Machine-learning estimates, not calculations

theta-Al2O3 (space group C2/m), I on O's site next to Mg on Al's site by estimated DFT-HSE06 -> binding energy Eb (I(O)^+ + Mg(Al)^0 ⇌ (I(O)-Mg(Al))^+, energy released on pairing) 1.69 eV